We used a machine-learned model to estimate what the named method would give for every value below; these are not calculations or measurements. Some random noise has been added.

The work of separation (relaxed separated slabs minus the joined interface, per unit area, with the impurity on its preferred side) that estimated r2SCAN+rVV10 assigns to the Co(0001)/fluorite-type CeO2(111) interface after the addition of O at a dose of 2.6e14 cm^-2 (remark: this method failed a lab check: a work of adhesion's change between two substrates) is about 1.58 J/m².
As for an overlayer of Pb(001) on RuSi(110) (caesium chloride structure) with a sheet density of 9.1e14 Si atoms per cm² at the buried interface (remark: not checked against measurements), the relaxed film-substrate work of separation with estimated r2SCAN comes out at 0.8 J/m2.
Turning to an overlayer of Ir(111) on PtCoO2(01-12) (delafossite structure) with 7.2e14 Al atoms per square centimetre at the buried interface (remark: not checked against measurements), the estimated r2SCAN relaxed adhesion energy (work per area to split the interface, minimized over which surface keeps the impurity) amounts to 2.76 J/m2.
Estimated relaxed separation work for an overlayer of La(111) on B-ended CuAl2-type Ta2B(001) with N at 3.50 monolayer coverage at the buried interface (remark: not checked against measurements) (estimated r2SCAN): 2.19 J/m2.
Estimated r2SCAN+rVV10 work of adhesion (energy per area to part the interface into relaxed surfaces, leaving the impurity where the energy is lower) for Zn(0001) on antifluorite-type Li2O(110) with N at a dose of 3.4e14 cm^-2 trapped beneath the film (remark: this method failed a lab check: a work of adhesion's change between two substrates): 1.15 J/m2.
For reference, the estimated r2SCAN+rVV10 relaxed film-substrate work of separation for the interface between Pt(111) and Al2O3(0001) (corundum structure) containing 10.2 atoms of Cl per square nanometre (remark: this method failed a lab check: a work of adhesion's change between two substrates) is 0.8 J/m².
The interfacial work of separation obtained with estimated r2SCAN for the interface between W(110) and CaF2(111) (fluorite structure) containing 0.91 ML of F (remark: not checked against measurements) is 0.1 J/m².
For rhombohedral oxyfluoride-type YOF(0001) coated with NiAl(110), with S at a coverage of 0.62 ML at the boundary (remark: not checked against measurements), the impurity-modified work of separation at the estimated r2SCAN level of theory is about 0.23 J/m².
For an overlayer of Al(111) on MgB-ended MgB2(10-14) (aluminium diboride structure) with 0.38 ML of O at the buried interface (remark: not checked against measurements), the estimated r2SCAN relaxed separation work is 1.7 J/m2.
Q: What is the estimated r2SCAN relaxed film-substrate work of separation for an overlayer of Ag(111) on B-type pentoxide-type Nb2O5(111) with 3.0e14 P atoms per square centimetre at the buried interface (remark: not checked against measurements)? A: 0.5 J/m².
In estimated r2SCAN, the relaxed separation work (lower of the values for leaving the impurity on the film or on the substrate) associated with the Au(001)-on-rock salt-type NaCl(110) interface carrying 8.4 atoms/nm² of Cl (remark: not checked against measurements) is about 0.01 J/m2.
For the work of separation of Mg(0001) on V-ended A15-type V3Si(001) with 1.8e14 Mn atoms per square centimetre trapped beneath the film (remark: this method has passed no lab check, and failed one on pairs that react), estimated r2SCAN+rVV10 yields about 2.3 J/m2.
In this work, the relaxed adhesion energy (work per area to split the interface, minimized over which surface keeps the impurity) for a film of Al(111) on HfO2(001) (tetragonal zirconia structure) with F at 5.5 atoms per nm² at the interface (remark: this method failed a lab check: a work of adhesion's change between two substrates) at the estimated r2SCAN+rVV10 level is 2.0 J/m2.
Density functional theory with estimated r2SCAN puts the relaxed work of separation (cost per unit area of detaching the film, with the impurity on the more favourable face) for Mg(0001)/rock salt-type NbC(001) with B at a dose of 6.4e14 cm^-2 between film and substrate (remark: not checked against measurements) at 1.65 J/m2.
[estimated r2SCAN] The impurity-modified work of separation for the Pb(111)/Hf-ended aluminium diboride-type HfB2(0001) boundary decorated with 5.2e14 Cl atoms per square centimetre (remark: not checked against measurements) is 0.4 J/m2.
Estimated interfacial work of separation for the Ti(0001)-on-CaF2(111) (fluorite structure) interface carrying F at a coverage of 0.42 ML (remark: this method failed a lab check: a work of adhesion's change between two substrates) (estimated r2SCAN+rVV10): about 0.6 J/m2.
The table lists the estimated r2SCAN+rVV10 relaxed work of separation for the Au(111)/CuAl2-type Ta2Si(112) stack with Cl at a dose of 3.4e14 cm^-2 between the layers (remark: this method has passed no lab check, and failed one on pairs that react) as 1.1 J/m2.
